Machine-learning estimates, not calculations

1. fcc Ag (110)/bcc Nb (110): ML-estimated r²SCAN+rVV10 separation work 2.9 J/m^2
2. Au (001) in contact with WC-terminated W₂C (110): ML-estimated r²SCAN+rVV10 (remark: this method has passed no lab check, and failed one on pairs that react) ideal work of separation (W_sep) 3.1 J/m^2
3. tetragonal PdHg (101)/hexagonal NbSi₂ (101̄1): ML-estimated r²SCAN+rVV10 separation work 2.6 J/m^2
4. hexagonal Nb₂GaC (101̄0)/cubic SrHg (110): ML-estimated r²SCAN+rVV10 separation work 1.5 J/m^2